Approximate values from a learned model for known or invented materials

ML-r2SCAN gives Nb₂MoRh₉ (space group P4/mmm, No. 123) an absorptive part of the interband relative permittivity at 1 eV of 47.6.

ML-r2SCAN predicts that AuNiGa₃ (space group I4mm, No. 107) has an absorptive part of the interband relative permittivity at 1 eV of 33.3.